Estimates, from a fitted model

For each compound: ML-estimated band-gap energy [electronvolts]; ML-estimated formation enthalpy [eV per atom]; ML-estimated Young's modulus [GPa]; ML-estimated average volume per atom [Å^3]
Cs2LiPO4 = 6.46 -2.55 40 17.5
Ba0.2Sr0.8LiBO3 = 6.30 -2.93 100 11.8
Ag₇As₆Se₁₃ (space group R3) = 1.16 -0.14 53 22
BaCu₂Ge₀.₄₂Sn₀.₅₈Se₄ = 1.61 -0.84 55 26
GaK₃P₂S₈ = 3.12 -0.98 25 26
Y₁.₉Eu₀.₁O₂S = 4.53 -3.66 160 16.5
AgHoSe₂ = 1.80 -1.36 62 25
Ag₁.₉₂Tl₀.₀₈SnAs₂Se₆ (space group P3̄) = 1.26 -0.22 35 25
Na₀.₂₅K₀.₇₅AgN₂O₄ = 2.98 -0.57 24 15.2
BiGaSeCl₄ = 2.61 -1.06 22 29
SMoO₄ = 2.70 -1.56 48 14.4
Zn₀.₉₅Mg₀.₀₅Te (space group F4̄3m) = 2.33 -0.62 58 28
InTe0.45P0.15S0.05O0.35 = 0.82 -0.76 50 25
RbTa₃Re₂Se₁₂ = 0.54 -0.67 43 24
Co₀.₉Ni₀.₁TiO₃ = 2.25 -2.50 200 10.3
Ga₂CaTe₄ = 1.01 -0.81 38 31
Nb₁.₆CoTa₀.₄O₆ = 2.50 -2.56 190 11.4
Lu₀.₃₇Yb₀.₆₃VO₄ = 3.66 -3.15 150 12.9
Sb0.4Bi0.6SI = 1.65 -0.38 30 30
K₀.₈Na₀.₂Ag₂PS₄ = 2.91 -0.59 38 22
Cs3Li11Ce6Te15S = 1.58 -1.46 37 31
Ce₈As₂S₁₅ = 2.11 -2.02 78 24
NaInS₀.₄Se₁.₆ = 2.63 -0.98 55 24
Li₂K₅As₃Se₉ = 1.97 -0.90 20 29
Mg0.02Sr2K2Ni0.98Se2O2 = 1.61 -1.89 55 23
Y₀.₁Yb₀.₉TaO₄ = 4.63 -3.53 210 11.9
Mn₀.₆Zn₀.₄SiN₂ = 3.70 -1.02 250 10.7
Gd₀.₆La₀.₄H₂NO₅ = 5.07 -1.63 57 10.5
Na3GaAs2 = 1.10 -0.54 39 24
Rh₃O₄ (space group I4̄3d) = 1.27 -0.87 200 10.5
Sm₄Te₃Se₄ = 0.90 -1.80 66 28
FeSe₁.₉₈S₀.₀₂ = 0.96 -0.37 210 16.5